Estimated by a model fitted to DFT

1. wurtzite BeO (P63mc), Y on Be's site next to a vacancy of O: estimated HSE06 hybrid DFT binding energy (positive if they attract) (Y_Be(+1) + v_O(+1) → Y_Be–v_O(+2)) 1.33 eV
2. sapphire (Al2O3), La_Al–Mn_i: ML-HSE06 hybrid DFT binding energy (positive if they attract) (Fermi level at the conduction band's bottom) 0.48 eV
3. alpha-quartz SiO2 (P3221), Sc on Si's site next to a vacancy of Si: estimated HSE06 hybrid DFT (remark: shallow levels aren't counted) transition level above valence band (0/-1) 2.13 eV
4. diamond cubic Si (Fd-3m), Ag on Si's site next to Ga on Si's site: estimated HSE06 hybrid DFT (remark: shallow levels aren't counted) transition level below conduction band (+1/0) 1.02 eV
5. cubic CaF2, P_Ca–Cu_i: surrogate HSE06 hybrid DFT binding energy (positive if they attract) (between neutral defects) 4.15 eV
6. wurtzite GaN (P63mc), Sn on Ga's site next to interstitial N: ML-predicted HSE06 hybrid DFT binding energy (positive if they attract) (between neutral defects) 1.28 eV
7. 4H-CSi, O_C–Li_i: surrogate HSE06 hybrid DFT binding energy (positive if they attract) (between neutral defects) 1.43 eV
8. hexagonal La2O3, Si_O–Be_i: ML-HSE06 hybrid DFT binding energy (positive if they attract) (between neutral defects) 2.42 eV
9. zinc blende AlAs (F-43m), migration of the Nb_Al–V_Al pair, q = -2: ML-estimated r2SCAN meta-GGA migration barrier 2.07 eV
10. ZrO2 (P42/nmc), C migration by the vacancy mechanism, tetragonal, on O's site, paired with a vacancy of O, charge -2: ML-HSE06 hybrid DFT migration barrier 2.82 eV
11. HfSiO4 (I41/amd), Be on Hf's site next to Y on Hf's site: ML-HSE06 hybrid DFT (remark: shallow levels aren't counted) transition level below conduction band (0/-1) 6.33 eV
12. SnO (P4/nmm), Nb migration by the interstitial mechanism, tetragonal, charge +1: ML-estimated r2SCAN meta-GGA migration barrier 1.18 eV